Machine-learning estimates, not calculations

{"compound": "monoclinic ZrO2", "system": "P dopant on an O site adjacent to an Al dopant on a Zr site", "method": "ML-predicted hybrid DFT (HSE06)", "association energy (EF = Ev + Eg/2, > 0 is attractive) [eV]": 2.38}
{"compound": "corundum (Al2O3)", "system": "Lu dopant on an Al site adjacent to a Hf dopant on an Al site", "method": "surrogate hybrid DFT (HSE06)", "association energy (Hf_Al⁰ + Lu_Al⁰ -> (Hf_Al–Lu_Al)⁰, > 0 is attractive) [eV]": 0.54}
{"compound": "zinc-blende Si0.5Ge0.5", "system": "Cu at an interstitial site adjacent to Cu at an interstitial site, long-range-ordered alloy", "method": "estimated hybrid DFT (HSE06)", "association energy (EF = Ev + Eg/2, > 0 is attractive) [eV]": 0.03}
{"compound": "zinc-blende ZnSe", "system": "W dopant on a Zn site adjacent to a Cl dopant on a Se site", "method": "ML-estimated hybrid DFT (HSE06)", "association energy (Cl_Se⁺ + W_Zn⁻ -> (Cl_Se–W_Zn)⁰, > 0 is attractive) [eV]": 0.9}
{"compound": "α-quartz SiO2", "system": "F at an interstitial site adjacent to a Sb dopant on a Si site", "method": "ML-predicted hybrid DFT (HSE06)", "association energy (Sb_Si⁻ + F_i⁻ -> (Sb_Si–F_i)²⁻, > 0 is attractive) [eV]": -0.18}
{"compound": "bixbyite In2O3", "space_group": "Ia-3", "system": "O self-interstitial adjacent to a Br dopant on an O site", "method": "surrogate hybrid DFT (HSE06)", "association energy (EF = Ev + Eg/2, > 0 is attractive) [eV]": 0.28}
{"compound": "C", "space_group": "Fd-3m", "system": "substitutional Sb adjacent to substitutional In", "method": "ML-estimated hybrid DFT (HSE06)", "association energy (p-type limit, EF = Ev, > 0 is attractive) [eV]": 0.58}
{"compound": "4H-SiC", "space_group": "P63mc", "system": "vanadium dopant on a Si site adjacent to a Te dopant on a C site", "method": "ML-hybrid DFT (HSE06)", "association energy (neutral pair from neutral constituents, > 0 is attractive) [eV]": 2.13}
{"compound": "cubic Sc2O3", "space_group": "Ia-3", "system": "C on O's site next to Si on Sc's site", "method": "ML-estimated hybrid DFT (HSE06)", "association energy (neutral pair from neutral constituents, > 0 is attractive) [eV]": 3.6}
{"compound": "diamond cubic Si", "system": "substitutional Y adjacent to substitutional N", "method": "ML-estimated hybrid DFT (HSE06)", "association energy (p-type limit, EF = Ev, > 0 is attractive) [eV]": 1.69}
{"compound": "monoclinic Ga2O3", "system": "C at an interstitial site adjacent to an Al dopant on a Ga site", "method": "ML-estimated hybrid DFT (HSE06)", "association energy (EF = Ev + Eg/2, > 0 is attractive) [eV]": 0.07}
{"compound": "β-Si3N4", "system": "Y dopant on a Si site adjacent to a Ti dopant on a Si site", "method": "ML-predicted hybrid DFT (HSE06)", "association energy (Ti_Si⁻ + Y_Si⁻ -> (Ti_Si–Y_Si)²⁻, > 0 is attractive) [eV]": -0.53}
{"compound": "Si2N2O", "space_group": "Cmc21", "system": "As on O's site next to C on N's site", "method": "ML-estimated hybrid DFT (HSE06)", "association energy (As_O⁰ + C_N⁻ -> (As_O–C_N)⁻, > 0 is attractive) [eV]": 0.39}
{"compound": "alpha-quartz GeO2", "space_group": "P3121", "system": "Ga dopant on a Ge site adjacent to a C dopant on an O site", "method": "surrogate hybrid DFT (HSE06)", "association energy (neutral pair from neutral constituents, > 0 is attractive) [eV]": 2.46}
{"compound": "rutile TiO2", "system": "Sr dopant on a Ti site adjacent to a N dopant on an O site", "method": "estimated hybrid DFT (HSE06)", "association energy (N_O⁴⁺ + Sr_Ti²⁻ -> (N_O–Sr_Ti)²⁺, > 0 is attractive) [eV]": 0.77}
{"compound": "monoclinic HfO2", "space_group": "P21/c", "system": "F dopant on an O site adjacent to a Cd dopant on a Hf site", "method": "surrogate hybrid DFT (HSE06)", "association energy (neutral pair from neutral constituents, > 0 is attractive) [eV]": 5.16}
{"compound": "rhombohedral LaAlO3", "system": "W dopant on a La site adjacent to a F dopant on an O site", "method": "ML-estimated hybrid DFT (HSE06)", "association energy (neutral pair from neutral constituents, > 0 is attractive) [eV]": 0.92}
{"compound": "ordered Hf0.5Zr0.5O2", "space_group": "Pc", "system": "O self-interstitial adjacent to an Y dopant on a Zr site, long-range-ordered alloy", "method": "ML-hybrid DFT (HSE06)", "association energy (Y_Zr⁻ + O_i²⁻ -> (Y_Zr–O_i)³⁻, > 0 is attractive) [eV]": 0.11}
{"compound": "rutile SnO2", "space_group": "P42/mnm", "system": "Ti dopant on a Sn site adjacent to a Ta dopant on a Sn site", "method": "ML-hybrid DFT (HSE06)", "association energy (Ta_Sn⁺ + Ti_Sn⁰ -> (Ta_Sn–Ti_Sn)⁺, > 0 is attractive) [eV]": 0.16}
{"compound": "diamond-cubic Ge", "space_group": "Fd-3m", "system": "Be on Ge's site next to interstitial K", "method": "ML-hybrid DFT (HSE06)", "association energy (neutral pair from neutral constituents, > 0 is attractive) [eV]": 1.41}
{"compound": "wurtzite ZnO", "system": "vacancy on the Zn sublattice adjacent to an Ag dopant on a Zn site", "method": "ML-predicted hybrid DFT (HSE06)", "association energy (neutral pair from neutral constituents, > 0 is attractive) [eV]": 0.8}
{"compound": "zinc-blende GaAs", "space_group": "F-43m", "system": "In dopant on a Ga site adjacent to an Al dopant on a Ga site", "method": "estimated hybrid DFT (HSE06)", "association energy (neutral pair from neutral constituents, > 0 is attractive) [eV]": -0.01}
{"compound": "BN", "space_group": "F-43m", "system": "Si dopant on a N site adjacent to a Cd dopant on a B site", "method": "estimated hybrid DFT (HSE06)", "association energy (Cd_B⁰ + Si_N²⁺ -> (Cd_B–Si_N)²⁺, > 0 is attractive) [eV]": 4.49}
{"compound": "hexagonal GaN", "system": "Ni at an interstitial site adjacent to a La dopant on a Ga site", "method": "ML-predicted hybrid DFT (HSE06)", "association energy (La_Ga⁰ + Ni_i⁰ -> (La_Ga–Ni_i)⁰, > 0 is attractive) [eV]": 0.24}